Estimates for ideal, clean interfaces

compound  theory  remark  work of separation [J/m²]
hexagonal Zr(0001) on hexagonal BaAgSb(0001)  ML-r²SCAN+rVV10  this method failed a lab check: work of separation  0.72
γ′-Cu3Al(001) on cubic NaBr(100)  ML-r²SCAN+rVV10  this method failed a lab check: work of separation  0.52
chalcopyrite AgInTe2(110) on monoclinic As2Te3(001)  ML-r²SCAN+rVV10  -  0.33
fluorite-type PtIn2(111) on hexagonal TaSi2(10-10)  ML-r²SCAN+rVV10  -  2.16
orthorhombic Cu2SnTe3(010) on rhombohedral Ca2PI(10-14)  ML-r²SCAN+rVV10  this method failed a lab check: work of separation  0.65
cubic LaNi2(100) on rhombohedral LiPb(11-20)  ML-r²SCAN+rVV10  -  1.61
Fm-3m Pd(111) on Im-3m Li(111)  ML-r²SCAN+rVV10  -  3.13
orthorhombic SiSe2(110) on tetragonal TmOI(001)  ML-r²SCAN+rVV10  -  0.15
Ce(111) on V-ended SrVO3(001) (cubic perovskite structure)  ML-r²SCAN+rVV10  this method has passed no lab check, and failed one on pairs that react  3.01
Rh(111) coating on LiAlO2(100) (γ-LiAlO2 structure)  ML-r²SCAN+rVV10  this method failed a lab check: a work of adhesion's change between two substrates  0.77
Fm-3m Cu(100) on P63/mmc MnSb(10-10)  ML-r²SCAN+rVV10  -  1.92
cubic ScPt(110) on hexagonal Zn(0001)  ML-r²SCAN+rVV10  -  2.07
F-43m AlAs(110) on Fd-3m Y2Ti2O7(110)  ML-r²SCAN+rVV10  -  0.94
I4/mmm TaNi2(110) on P63/mmc PtSb(10-11)  ML-r²SCAN+rVV10  -  3.18
orthorhombic V2B3(010) on monoclinic As2Se3(010)  ML-r²SCAN+rVV10  this method failed a lab check: work of separation  2.52
bcc Na(111) on bcc Cr(100)  ML-r²SCAN+rVV10  -  1